Cd₄ZrTi₃Si₄O₂₀ (#2) by ML-r²SCAN => energy separation ΔE to the next valence band 0.01 eV
CsIn₂Sn₂Br₇ (#44) by ML-r²SCAN+rVV10 => energy separation ΔE to the next valence band 0.63 eV
K2W4O13 (C2/m) by ML-r²SCAN => energy separation ΔE to the next valence band 0.01 eV
Na₃Ac₂RhSe₆ (#12) by ML-r²SCAN+rVV10 => energy separation ΔE to the next valence band 0.03 eV
NaGaTe2 (C2/c) by ML-r²SCAN+rVV10 => energy separation ΔE to the next valence band 0.04 eV
ClF3 (Cmc21) by ML-r²SCAN => energy separation ΔE to the next valence band 0.04 eV
C₆H₁₆N₂S₄W (#2) by ML-r²SCAN+rVV10 => energy separation ΔE to the next valence band 0.02 eV
BaSb (P-62m) by ML-r²SCAN+rVV10 => energy separation ΔE to the next valence band 0.00 eV
C4H10CdN6OS2 (P2/c) by ML-r²SCAN+rVV10 => energy separation ΔE to the next valence band 0.00 eV
BaAs₂Se₄ (#1) by ML-r²SCAN+rVV10 => energy separation ΔE to the next valence band 0.22 eV
Sr₃Bi₂Se₂S₄ (#166) by ML-r²SCAN+rVV10 => energy separation ΔE to the next valence band 0.57 eV
Fr₄SrLi₂La₂P₅ (#1) by ML-r²SCAN+rVV10 => energy separation ΔE to the next valence band 0.13 eV
Ba₂PO₃N (#62) by ML-r²SCAN => energy separation ΔE to the next valence band 0.00 eV
Rb₃HgI₅ (#140) by ML-r²SCAN+rVV10 => energy separation ΔE to the next valence band 0.00 eV
AlLaSbSe₂S (#63) by ML-r²SCAN => energy separation ΔE to the next valence band 0.10 eV
Na₂Sc₃AgSe₆ (#12) by ML-r²SCAN+rVV10 => energy separation ΔE to the next valence band 0.08 eV
KBa₂IO₆ (#225) by ML-r²SCAN => energy separation ΔE to the next valence band 0.00 eV
Cs₃KHf₂O₆ (#40) by ML-r²SCAN => energy separation ΔE to the next valence band 0.00 eV
Ba₃SrBr₄F₄ (#99) by ML-r²SCAN+rVV10 => energy separation ΔE to the next valence band 0.00 eV
YNb₃(VO₄)₆ (#146) by ML-r²SCAN => energy separation ΔE to the next valence band 0.00 eV
C₈H₆F₃N₅O₂ (#2) by ML-r²SCAN+rVV10 => energy separation ΔE to the next valence band 0.04 eV
RbNaTl₂I₄ (#10) by ML-r²SCAN+rVV10 => energy separation ΔE to the next valence band 0.41 eV
Cr₂(Se₂O₅)(SeO₃)₂ (#15) by ML-r²SCAN => energy separation ΔE to the next valence band 0.01 eV
Na₂V₈O₂₁ (#12) by ML-r²SCAN => energy separation ΔE to the next valence band 0.06 eV
Rb₃TlAg₂Sb₂ (#6) by ML-r²SCAN+rVV10 => energy separation ΔE to the next valence band 0.42 eV
BeGe7Se8 (F-43m) by ML-r²SCAN => energy separation ΔE to the next valence band 0.01 eV
BaAgScTe3 (P21/m) by ML-r²SCAN => energy separation ΔE to the next valence band 0.17 eV
Nd₂MgS₄ (#227) by ML-r²SCAN => energy separation ΔE to the next valence band 0.00 eV
Ba₂H₃I (#146) by ML-r²SCAN => energy separation ΔE to the next valence band 0.82 eV
Cs₃Na₃Al₆Cd₂Bi₆As₄ (#2) by ML-r²SCAN+rVV10 => energy separation ΔE to the next valence band 0.12 eV
SrGeO₂ (#11) by ML-r²SCAN => energy separation ΔE to the next valence band 0.40 eV
H10PdC5Br4N2O5 (F222) by ML-r²SCAN+rVV10 => energy separation ΔE to the next valence band 0.03 eV